Properties predicted by machine learning:

When the Co (0001)/Mo₂C (101) interface is calculated with ML-r2SCAN+rVV10 (remark: this method failed a lab check), the contact angle is 55 °.
When the Pt (111)/MoO₂ (100) interface is calculated with ML-r2SCAN+rVV10 (remark: this method failed a lab check), the contact angle is 101 °.
When the Ag (001)/Bi₂O₃ (1̄01) interface is calculated with ML-r2SCAN+rVV10 (remark: this method failed a lab check), the contact angle is 121 °.
We ran ML-r2SCAN+rVV10 on the Cu (111)/α-cristobalite-type SiO₂ (001) interface (remark: this method failed a lab check) and found that its contact angle is 97 °.